* BaSn2Sb2 in I4/mmm, tetragonal: ML-r2SCAN+rVV10 unscreened intraband plasma energy 5.08 eV
* Mg2IrAl3 in R-3m: ML-DFT-r2SCAN unscreened intraband plasma energy 4.86 eV
* Ag3ZrTe4 in I-42m, tetragonal: ML-r2SCAN+rVV10 unscreened intraband plasma energy 1.96 eV
* ErAuTi in P-6m2, hexagonal: ML-DFT-r2SCAN unscreened intraband plasma energy 2.52 eV
* V5Rh6Ir in Immm: ML-DFT-r2SCAN unscreened intraband plasma energy 3.41 eV
* Ga17As15 in I-43m, cubic: ML-r2SCAN+rVV10 unscreened intraband plasma energy 2.10 eV
* V2MoGe in I4/mmm, tetragonal: ML-DFT-r2SCAN unscreened intraband plasma energy 3.46 eV
* Cu8GaIn4 in Pmm2, orthorhombic: ML-DFT-r2SCAN unscreened intraband plasma energy 6.15 eV
* Y2TiRhAl3Ge2 in Amm2, orthorhombic: ML-DFT-r2SCAN unscreened intraband plasma energy 2.26 eV
* FNbGa in P63/mmc, hexagonal: ML-DFT-r2SCAN unscreened intraband plasma energy 4.01 eV
* ThWB4 in Cmmm, orthorhombic: ML-DFT-r2SCAN unscreened intraband plasma energy 3.20 eV
* Sc4Ni3Zn in P21212, orthorhombic: ML-DFT-r2SCAN unscreened intraband plasma energy 3.25 eV